Surrogate-model predictions

I4/mmm MoSi2(110)/Cmmm BiTi8O7(010) interface / surrogate r2SCAN+rVV10 / interface separation energy: 2.15 J/m2
Pm-3m NbO(100) on F-43m GaSb(110) / surrogate r2SCAN+rVV10 (remark: this method failed a lab check: work of separation) / interface separation energy: 2.15 J/m2
P-6m2 NbN(10-11)/P63/mmc Mg(10-11) interface / surrogate r2SCAN+rVV10 / interface separation energy: 2.22 J/m2
Pm-3m BaMoO3(100)/Cmcm VB(010) interface / surrogate r2SCAN+rVV10 / interface separation energy: 4.1 J/m2
P-6m2 TaN(10-10)/P63/mmc Pt2B(0001) interface / surrogate r2SCAN+rVV10 / interface separation energy: 2.05 J/m2
Pm-3m HfIr3(111) on P-3m1 HfS2(0001) / surrogate r2SCAN+rVV10 (remark: this method failed a lab check: work of separation) / interface separation energy: 1.5 J/m2
Pm-3n Nb3Ge(110)/I41/amd Mo2N(101) interface / surrogate r2SCAN+rVV10 / interface separation energy: 5.27 J/m2
Fm-3m TiC(100)/Pnnm OsSb2(110) interface / surrogate r2SCAN+rVV10 (remark: this method failed a lab check: work of separation) / interface separation energy: 1.09 J/m2
P4/mmm MnPt(101)/P212121 BaSiO3(001) interface / surrogate r2SCAN+rVV10 (remark: this method failed a lab check: work of separation) / interface separation energy: 0.94 J/m2
Fm-3m Co2MnAl(100) on P6/mmm NbB2(10-11) / surrogate r2SCAN+rVV10 / interface separation energy: 4.03 J/m2
Pnma NiGe(101)/Pm-3m BaMoO3(110) interface / surrogate r2SCAN+rVV10 / interface separation energy: 1.33 J/m2
P4/nmm WO3(001)/Fm-3m Mg2Ge(111) interface / surrogate r2SCAN+rVV10 / interface separation energy: 1.15 J/m2